Surrogate-model predictions for real and hypothetical materials

Task: estimate the ML-r2SCAN result for the Si(110)–AgZn interface.
Answer: interface energy 1.0 J/m²

Q: What does ML-r2SCAN give for the Si(111)–Sc5Sn3 interface?
A: The interface energy is 0.3 J/m².

Task: estimate the ML-r2SCAN result for the GaN(10-10)–Yb3Si5 interface.
Answer: interface energy 0.9 J/m²

Q: What does ML-r2SCAN give for the InAs(110)–Au5Sn interface?
A: The interface energy is 0.3 J/m².

Q: What does ML-r2SCAN give for CoGa3 on AlGaN2(000-1)?
A: The interface energy is 1.6 J/m².

Task: estimate the ML-r2SCAN result for Mg2Y on GaAs(001).
Answer: interface energy -1.3 J/m²

Task: estimate the ML-r2SCAN result for YPt3 on AlGaSb2(001).
Answer: interface energy -0.1 J/m²

Task: estimate the ML-r2SCAN result for the InAlP2(110)–La4Rh3 interface.
Answer: interface energy -1.1 J/m²